crystal  symmetry  method  estimated band gap [eV]
LaNi2GaN  Cmcm  ML-r²SCAN  0.0
Co4Hf3InPt  C2/m  ML-r²SCAN  0.0
Ga5IrLaPt  Imm2  ML-r²SCAN  0.0
Li2La3AgTe2Se4  R3m  ML-r²SCAN+rVV10  1.7
Ac3As2Te  Immm  ML-r²SCAN+rVV10  0.0
F2Mg5O4  Pmn21  ML-r²SCAN  4.7
AcCs2S4Y  P2/m  ML-r²SCAN+rVV10  2.6
Be3Ca3O12S2  Ia-3d  ML-r²SCAN  5.6
AcCo3InRb3Te8  P-1  ML-r²SCAN  0.6
SrPd2In2  P4/nmm  ML-r²SCAN  0.0
AlCl6Ga3  Cmc21  ML-r²SCAN+rVV10  3.4
Y12ZnBi6TeAs4  I-4m2  ML-r²SCAN+rVV10  0.0
Au2Ca12Cu3GeRuY2  P-6m2  ML-r²SCAN  0.0
Mg12Al5Pd8Ru  Imm2  ML-r²SCAN  0.0
B10Cd3Cl2O18Sr  Cmcm  ML-r²SCAN  4.6
AuGa3IrY4Zn8  C2  ML-r²SCAN  0.0